These calculated values have been blurred a little, so none is exact.

In the case of Mn diffusing interstitially in ordered zinc-blende In₀.₅Ga₀.₅As (P-4m2, No. 115, 2+ charge state, unpaired electrons: 5), the migration barrier (within the (0 0 1) plane) from approximate r2SCAN is about 1.3 eV.
Modelling diffusion of O-site S via O vacancies in α-quartz SiO₂ (P3₂21, No. 154, 2+ charge state) (remark: r2SCAN's barrier changed by +0.54 eV from the smaller supercell to the larger, so it may not be converged in the cell's size; The r2SCAN search in 72 sites also met a path whose top is at only about 2.7 eV; The lowest form's or the saddle's largest moves, in the smaller cell and then in HSE06, add up to over 0.8 Å, so HSE06's value is less sure) with approximate r2SCAN, one finds that the migration barrier (in all three dimensions) is about 3.84 eV.
According to approximate HSE06, the migration barrier (in all three dimensions) for C diffusing interstitially in zinc-blende InP (F-43m, No. 216, neutral charge state, unpaired electrons: 2) (remark: If the spin changes on the way, to 0 unpaired electrons, the barrier in r2SCAN could be as low as 1.05 eV; If the spin changes on the way, to 0 unpaired electrons, the barrier in HSE06 could be as low as 1.12 eV) equals about 1.6 eV.
The approximate HSE06 value of the migration barrier (in all three dimensions) for Ga diffusing interstitially in zinc-blende InP (F-43m, No. 216, 1+ charge state) is 0.89 eV.
This section concerns Ru migration by the interstitial mechanism in GaN (P63mc, wurtzite, charge +2) (remark: At the highest saddle the closed shell isn't the lowest electronic state; If the spin changes on the way, to 2 unpaired electrons, the barrier in r2SCAN could be as low as 2.25 eV; If the spin changes on the way, to 2 unpaired electrons, the barrier in HSE06 could be as low as 2.46 eV), whose migration barrier (within the (0 0 1) plane) in approximate HSE06 is about 2.67 eV.
The value we adopt for the approximate HSE06 migration barrier (within the (0 0 1) plane) of diffusion of S-site N via S vacancies in bulk 2H-MoS₂ (P6₃/mmc, No. 194, 1+ charge state) (remark: In r2SCAN, at the highest saddle, a mostly empty level lies below the host's valence edge, so the defect may not quite hold this charge there) is about 3.99 eV.
According to approximate r2SCAN, the migration barrier (in all three dimensions) for Sn migration by the interstitial mechanism in SiGe (F-43m, ordered zinc-blende, charge 0) equals about 1.5 eV.
With approximate r2SCAN, the migration barrier (in all three dimensions) for diffusion of Rh-site W via Rh vacancies in fcc Rh (Fm-3m, No. 225) is about 2.6 eV.
For Na diffusing interstitially in garnet Al₅Y₃O₁₂ (Ia-3d, No. 230, 1+ charge state), approximate r2SCAN gives the migration barrier (along [1 -1 1]) as about 0.22 eV.
The migration barrier (along [0 0 1]) that approximate HSE06 assigns to H diffusing interstitially in β-Si₃N₄ (P6₃/m, No. 176, 1+ charge state) is about 0.76 eV.
For Pd diffusing interstitially in wurtzite ZnO (P6₃mc, No. 186, neutral charge state), the approximate r2SCAN migration barrier (in all three dimensions) is 0.55 eV.
Approximate r2SCAN predicts the migration barrier (within the (0 0 1) plane) for W diffusing interstitially in wurtzite AlN (P6₃mc, No. 186, 2+ charge state, unpaired electrons: 2) to be about 1.65 eV.
Entry for diffusion of O-site Cl via O vacancies in θ-Al₂O₃ (C2/m, No. 12, 1+ charge state) (remark: At the highest saddle the closed shell isn't the lowest electronic state): approximate r2SCAN migration barrier (along [0 1 0]) = about 4.44 eV.
Within approximate r2SCAN, the migration barrier (within the (0 0 1) plane) for Cr diffusing interstitially in tetragonal SnO (P4/nmm, No. 129, 1+ charge state, unpaired electrons: 3) (remark: If the spin changes on the way, to 5 unpaired electrons, the barrier in r2SCAN could be as low as 1.24 eV; If the spin changes on the way, to 5 unpaired electrons, the barrier in HSE06 could be as low as 1.06 eV) comes to about 1.9 eV.
For P diffusing interstitially in 4H-SiC (P6₃mc, No. 186, 1- charge state), we find the approximate HSE06 migration barrier (within the (0 0 1) plane) to be about 1.4 eV.
Note that the approximate r2SCAN migration barrier (in all three dimensions) for Cu diffusing interstitially in zinc-blende GaAs (F-43m, No. 216, 1+ charge state) is 0.1 eV.
